Predictions of a model fitted to DFT (not calculations):

With ML-r2SCAN+rVV10, we obtain for monolayer MoSSe (Se side down) on Cd(10-10) an unrelaxed work of adhesion of 0.43 J/m^2.
With ML-r2SCAN, we obtain for Cu with Te in solid solution (900 K) a Gibbs free energy of grain boundary segregation of -0.91 eV.
Calculations on Mg6Zr3Al8In3Pd3 (P6_3/mmc, #194) with ML-r2SCAN yield a shear modulus G of 53 GPa.
Calculations on the Mg6I(010) surface (Cmcm, #63) with ML-r2SCAN yield a specific surface energy of 0.46 J/m^2.
Calculations on the La2RhAuZn4(010) surface (Amm2, #38) with ML-r2SCAN yield an E_vac − E_F of 3.47 eV.
Calculations on the Sr9Zn12Ru3O31(001) surface (I-42d, #122) with ML-r2SCAN yield a specific surface energy of 1.04 J/m^2.
With ML-r2SCAN, we obtain for the (021) surface of LaPt2Ru (Cmcm) an E_vac − E_F of 3.26 eV.
Calculations on Ti4VTe8 (P-31m) with ML-r2SCAN yield an unscreened plasma frequency of 1.57 eV.
With an ML model of a dielectric-dependent hybrid + SOC, we obtain for the AgTaO3–CaHf0.25Sn0.75O3 heterointerface, coherently strained to (001)-oriented Ba0.5Sr0.5TiO3 (remark: this method failed a lab check) a conduction band step from AgTaO3 to CaHf0.25Sn0.75O3 of 1.20 eV.
With ML-r2SCAN+rVV10 with HSE06 band edges, we obtain for sodalite-type Ca4Al6O13(100) with an orthorhombic AgCuS(010) overlayer a valence band step from Ca4Al6O13 to AgCuS of 1.72 eV.
With ML-r2SCAN+rVV10 with HSE06 band edges, we obtain for a vacant O site in C11H12CoN2O4 (P-1, #2) (remark: further charges may be stable) a (+1/0) defect level above the top of the valence band of 1.00 eV.
With ML-r2SCAN+D3, we obtain for amorphous Si12Ga12Se76 (remark: a learned potential made the glass) a formation energy per atom of -0.27 eV per atom.
Calculations on the interface between crystalline V3Y and ZrO2, with 4.5 interfacial O atoms per nm² with ML-r2SCAN (remark: a learned potential made the glass; this method failed a lab check) yield an effective metal work function of 3.47 eV.
Calculations on TlSc3(BO3)4 (P1, #1) with ML-HSE06 yield an electronic dielectric constant of 3.60.
Calculations on a dilute Ge solute in Sn (I41/amd) with ML-r2SCAN yield a heat of solution ΔH_sol from the pure element of 0.47 eV.
Calculations on GaAs/In0.5625Ga0.4375P0.375Sb0.625 on GaSb(001) with ML-HSE06 + SOC (remark: this method failed a lab check) yield a valence band step from In0.5625Ga0.4375P0.375Sb0.625 to GaAs of -0.02 eV.